Predictions of a model fitted to DFT for known or invented materials

## K$_{2}$BaOsO$_{5}$ in Immm, No. 71
ML-HSE06 results
ε$_{∞}$: 4.07

## Ba$_{2}$LaInS$_{5}$ in Cmc2$_{1}$, No. 36
ML-r2SCAN and r2SCAN+rVV10 results
ε$_{∞}$: 5.35

## Mg$_{3}$(AsO$_{4}$)$_{2}$ in Cmce, No. 64
ML-HSE06 results
ε$_{∞}$: 2.88

## K5Li6Si3B11O28 in P2/m
ML-HSE06 results
ε$_{∞}$: 2.37

## La$_{2}$ZrSnO$_{6}$ in R3m, No. 160
ML-r²SCAN results
ε$_{∞}$: 5.11

## BaNaCuS$_{3}$ in Cmcm, No. 63
ML-r2SCANh results
ε$_{∞}$: 6.33

## LiLuF$_{4}$ in P3, No. 143
ML-r²SCAN results
ε$_{∞}$: 2.33

## CaScBe$_{12}$AgS$_{15}$O$_{3}$ in C2/c, No. 15
ML-HSE06 results
ε$_{∞}$: 5.00

## AlCl3 in #182
ML-r²SCAN results
high-frequency dielectric constant ε$_{∞}$ (r2SCAN): 3.09

## KHg$_{6}$ScTe$_{8}$ in P$\bar{3}$m1, No. 164
ML-r²SCAN results
high-frequency dielectric constant ε$_{∞}$ (r2SCAN): 11.0

## CaCeZr3GaN7 in P-1
ML-r2SCANh results
ε$_{∞}$: 7.79

## ordered BeHg$_{0.5}$Cd$_{0.5}$S$_{2}$ in I$\bar{4}$2m, No. 121
ML-HSE06 results
ε$_{∞}$: 5.67

## Sr(H$_{2}$PO$_{3}$)$_{2}$·H$_{2}$O in P$\bar{1}$, No. 2
ML-HSE06 results
ε$_{∞}$: 2.37

## SbSeCl in Pnma
ML-r2SCAN and r2SCAN+rVV10 results
ε$_{∞}$: 8.1

## NaTaTeO$_{6}$ in P$\bar{3}$1c, No. 163
ML-r²SCAN results
high-frequency dielectric constant ε$_{∞}$ (r2SCAN): 3.44

## Li$_{9}$InB$_{2}$N$_{6}$ in P2$_{1}$/m, No. 11
ML-r²SCAN results
ε$_{∞}$: 4.05